Q: What does ML-r2SCAN+rVV10 give for Al(111) on Ta-ended Ta2B(001) (CuAl2 structure) (remark: this method failed a lab check)?
A: The work of separation is 3.8 J/m².

Task: estimate the ML-r2SCAN+rVV10 result for Pd (001) on a Mo$_{5}$Si$_{3}$ (101) substrate (remark: this method failed a lab check).
Answer: work of separation 4.5 J/m²

Q: What does ML-r2SCAN+rVV10 give for TiAl(101) on SiC(11−20) (4H structure) (remark: this method failed a lab check)?
A: The work of separation is 3.3 J/m².

Q: What does ML-r2SCAN+rVV10 give for Pt (001) on a CoSi (110) substrate (remark: this method failed a lab check)?
A: The work of separation is 4.3 J/m².

Task: estimate the ML-r2SCAN+rVV10 result for Al$_{3}$Sc (111) on a baddeleyite-type HfO$_{2}$ (001) substrate (remark: this method failed a lab check).
Answer: work of separation 1.5 J/m²

Q: What does ML-r2SCAN+rVV10 give for Ni (111) on a W$_{2}$C (111) substrate (remark: this method failed a lab check)?
A: The work of separation is 4.0 J/m².

Task: estimate the ML-r2SCAN+rVV10 result for Sn(100) on CuAlO2(01−12) (delafossite structure) (remark: this method failed a lab check).
Answer: work of separation 0.6 J/m²

Task: estimate the ML-r2SCAN+rVV10 result for La (111) on an AlF$_{3}$ (01−12) substrate (remark: this method failed a lab check).
Answer: work of separation 1.1 J/m²

Q: What does ML-r2SCAN+rVV10 give for Cu(001) on MgF2(100) (rutile structure) (remark: this method failed a lab check)?
A: The work of separation is 0.4 J/m².

Task: estimate the ML-r2SCAN+rVV10 result for Ca (001) on an Y-ended YB$_{2}$ (0001) substrate (remark: this method failed a lab check).
Answer: work of separation 1.3 J/m²

Task: estimate the ML-r2SCAN+rVV10 result for Pt (001) on a Sr-ended SrMoO$_{3}$ (001) substrate (remark: this method failed a lab check).
Answer: work of separation 2.0 J/m²

Task: estimate the ML-r2SCAN+rVV10 result for Zr (0001) on a corundum-type Al$_{2}$O$_{3}$ (11−20) substrate (remark: this method failed a lab check).
Answer: work of separation 2.4 J/m²

Q: What does ML-r2SCAN+rVV10 give for Tl (0001) on an OsB$_{2}$ (110) substrate (remark: this method failed a lab check)?
A: The work of separation is 1.6 J/m².

Q: What does ML-r2SCAN+rVV10 give for Co (0001) on a Li$_{2}$O (111) substrate (remark: this method failed a lab check)?
A: The work of separation is 0.7 J/m².

Q: What does ML-r2SCAN+rVV10 give for Cu3Au(111) on Cu2O(111) (cuprite structure) (remark: this method failed a lab check)?
A: The work of separation is 1.9 J/m².

Task: estimate the ML-r2SCAN+rVV10 result for Sb (0001) on a Mg-ended KMgF$_{3}$ (001) substrate (remark: this method failed a lab check).
Answer: work of separation 0.2 J/m²

Task: estimate the ML-r2SCAN+rVV10 result for TiN (001) on a NiGe (011) substrate (remark: this method failed a lab check).
Answer: work of separation 1.4 J/m²

Q: What does ML-r2SCAN+rVV10 give for Tl (0001) on a CeO$_{2}$ (111) substrate (remark: this method failed a lab check)?
A: The work of separation is 0.7 J/m².

Q: What does ML-r2SCAN+rVV10 give for Sr (001) on a Ta-ended Ta$_{2}$B (001) substrate (remark: this method failed a lab check)?
A: The work of separation is 1.7 J/m².

Task: estimate the ML-r2SCAN+rVV10 result for Cu (001) on a LiF (001) substrate (remark: this method failed a lab check).
Answer: work of separation 0.4 J/m²

Q: What does ML-r2SCAN+rVV10 give for Pt$_{3}$Sn (111) on a MoSi$_{2}$ (101) substrate (remark: this method failed a lab check)?
A: The work of separation is 3.5 J/m².

Task: estimate the ML-r2SCAN+rVV10 result for Ir(111) on LaAlO3(11−20) (rhombohedral perovskite structure) (remark: this method failed a lab check).
Answer: work of separation 1.4 J/m²

Task: estimate the ML-r2SCAN+rVV10 result for Bi(0001) on WSi2(110) (molybdenum disilicide structure) (remark: this method failed a lab check).
Answer: work of separation 1.1 J/m²

Q: What does ML-r2SCAN+rVV10 give for Ru(0001) on PbF2(111) (fluorite structure) (remark: this method failed a lab check)?
A: The work of separation is 0.9 J/m².

Task: estimate the ML-r2SCAN+rVV10 result for Ag(001) on LaPO4(010) (monazite structure) (remark: this method failed a lab check).
Answer: work of separation 0.5 J/m²

Q: What does ML-r2SCAN+rVV10 give for Pb (111) on an InTaO$_{4}$ (010) substrate (remark: this method failed a lab check)?
A: The work of separation is 0.7 J/m².

Q: What does ML-r2SCAN+rVV10 give for Sb (0001) on a PtCoO$_{2}$ (11−20) substrate (remark: this method failed a lab check)?
A: The work of separation is 1.1 J/m².

Q: What does ML-r2SCAN+rVV10 give for Zr (0001) on a Si-ended Mo$_{5}$Si$_{3}$ (110) substrate (remark: this method failed a lab check)?
A: The work of separation is 4.0 J/m².

Q: What does ML-r2SCAN+rVV10 give for Co (0001) on an Y$_{2}$O$_{3}$ (110) substrate (remark: this method failed a lab check)?
A: The work of separation is 1.4 J/m².

Q: What does ML-r2SCAN+rVV10 give for Ag (111) on an Y$_{2}$Si$_{2}$O$_{7}$ (111) substrate (remark: this method failed a lab check)?
A: The work of separation is 0.6 J/m².

Task: estimate the ML-r2SCAN+rVV10 result for Co (0001) on a B-ended NbB$_{2}$ (0001) substrate (remark: this method failed a lab check).
Answer: work of separation 4.4 J/m²

Task: estimate the ML-r2SCAN+rVV10 result for Cd (0001) on a GaN (11−20) substrate (remark: this method failed a lab check).
Answer: work of separation 1.0 J/m²